Pt(111) on Li3PO4(010) (lithiophosphate structure)
functional: ML-r2SCAN+rVV10 with HSE06 band edges
barrier height ΦBn: 5.10 eV

C5H10Br3MoO2 (space group P-1)
functional: ML-r2SCAN+rVV10
enthalpy of formation: -0.44 eV atom⁻¹